Machine-learning estimates, not calculations

When MgSiN2(100) with a MoP2(010) overlayer is calculated with ML-r2SCAN+rVV10 (remark: this method failed a lab check: work of separation), the work of interfacial separation is 1.72 J m⁻².
When La(111) in contact with SiO2(111) (α-cristobalite structure) is calculated with ML-r2SCAN+rVV10 (remark: this method failed a lab check: a work of adhesion's change between two substrates), the work of separation (WoS) is 1.76 J m⁻².
We ran ML-r2SCAN+rVV10 on Ta(110) in contact with AlN(10−10) (wurtzite type) (remark: this method failed its lab check) and found that its work of separation (WoS) is 3.19 J m⁻².
When V(111) with a Co2Si(101) overlayer is calculated with ML-r2SCAN+rVV10, the work of interfacial separation is 5.27 J m⁻².